Estimates for ideal, clean interfaces

1. P2₁/c molybdenum dioxide (100) deposited on Pm3̄m TbHg (100): ML-r2SCAN+rVV10 work of interfacial separation 3.65 J/m2
2. Fm3̄m lanthanum monoselenide (100) deposited on P6₃/mmc boron nitride (0001): ML-r2SCAN+rVV10 (remark: this method failed a lab check: work of separation) work of interfacial separation 0.39 J/m2
3. P4/mmm iron platinum (101) deposited on P3̄m1 praseodymium oxyselenide (0001): ML-r2SCAN+rVV10 (remark: this method failed a lab check: work of separation) work of interfacial separation 1.47 J/m2
4. sodium tantalate (010)–platinum (111) interface: ML-r2SCAN+rVV10 (remark: this method failed a lab check: a work of adhesion's change between two substrates) work of separation (WoS) 0.87 J/m2
5. P6₃/mmc Nb₂AlC (101̄0) deposited on P4/mcc niobium tetratelluride (110): ML-r2SCAN+rVV10 work of interfacial separation 1.19 J/m2
6. P63/mmc PtSb(10-11) on Fd-3m ScNi2(110): ML-r2SCAN+rVV10 work of interfacial separation 3.44 J/m2
7. P6̄m2 tantalum nitride (101̄0) deposited on Fd3̄m silicon (100): ML-r2SCAN+rVV10 (remark: this method failed a lab check: work of separation) work of interfacial separation 1.73 J/m2
8. P6₂22 niobium disilicide (0001) deposited on Fm3̄m Co₂FeAl (100): ML-r2SCAN+rVV10 work of interfacial separation 4.5 J/m2
9. P4₁32 Ta₃Al₂C (100) deposited on I4₁/a calcium molybdate (112): ML-r2SCAN+rVV10 (remark: this method failed a lab check: work of separation) work of interfacial separation 1.9 J/m2
10. Pnnm platinum digermanide (010) deposited on Pm3̄m scandium trialuminide (111): ML-r2SCAN+rVV10 work of interfacial separation 2.21 J/m2
11. PtCoO₂ (011̄2)–aluminum (001) interface: ML-r2SCAN+rVV10 (remark: this method has passed no lab check, and failed one on pairs that react) work of separation (WoS) 2.95 J/m2
12. Pm3̄m ZrRu (111) deposited on P4₂/mnm zinc fluoride (100): ML-r2SCAN+rVV10 (remark: this method failed a lab check: work of separation) work of interfacial separation 2.04 J/m2
13. P6₃/mmc dihafnium sulfide (101̄2) deposited on P6₃/mmc beryllium (0001): ML-r2SCAN+rVV10 work of interfacial separation 2.94 J/m2
14. P4₂/mnm germanium dioxide (100) deposited on R3̄c praseodymium aluminate (011̄2): ML-r2SCAN+rVV10 work of interfacial separation 1.2 J/m2
15. Fm-3m NaBr(110) on I4/mmm CaO2(001): ML-r2SCAN+rVV10 work of interfacial separation 0.31 J/m2
16. Fm3̄m Co₂FeAl (110) deposited on I4/mmm La₂BiO₂ (101): ML-r2SCAN+rVV10 work of interfacial separation 1.82 J/m2